Surrogate-model predictions

- Fe (110)/MoC (101̄1) (tungsten carbide structure) interface: surrogate r2SCAN+rVV10 (remark: this method has passed no lab check, and failed one on pairs that react) work of separation (WoS) 4.35 J/m2
- orthorhombic SrZrO₃ (001)/PbFCl-type LaSF (101) stack: surrogate r2SCAN+rVV10 work of interfacial separation 1.17 J/m2
- Mo (110)/WB (110) (α-MoB structure) interface: surrogate r2SCAN+rVV10 (remark: this method has passed no lab check, and failed one on pairs that react) work of separation (WoS) 4.61 J/m2
- P63/mmc Os(10-11) on P63/mmc Ta2AlC(0001): surrogate r2SCAN+rVV10 work of interfacial separation 6.92 J/m2
- tetragonal NdOBr (001)/cubic NaCl (100) stack: surrogate r2SCAN+rVV10 work of interfacial separation 0.3 J/m2
- Al₃Sc (111)/N-terminated Ta₂N (112̄1) (ε-Fe2N structure) interface: surrogate r2SCAN+rVV10 (remark: this method has passed no lab check, and failed one on pairs that react) work of separation (WoS) 2.39 J/m2
- Fm-3m Co(100) on Fm-3m BaS(100): surrogate r2SCAN+rVV10 (remark: this method failed a lab check: work of separation) work of interfacial separation 1.07 J/m2
- Pm-3m KMgF3(110) on P63mc PbI2(0001) [4H polytype]: surrogate r2SCAN+rVV10 work of interfacial separation 0.21 J/m2
- orthorhombic ThS₂ (001)/orthorhombic ThSe₂ (001) stack: surrogate r2SCAN+rVV10 work of interfacial separation 1.87 J/m2
- tetragonal MoO₂ (101)/cubic Ar (110) stack: surrogate r2SCAN+rVV10 (remark: this method failed a lab check: work of separation) work of interfacial separation 0.32 J/m2
- hexagonal K₃P (0001)/PbFCl-type LaSF (001) stack: surrogate r2SCAN+rVV10 work of interfacial separation 0.41 J/m2
- I4/mcm Mo2B(101) on I-42d CuGaSe2(101): surrogate r2SCAN+rVV10 (remark: this method failed a lab check: work of separation) work of interfacial separation 2.37 J/m2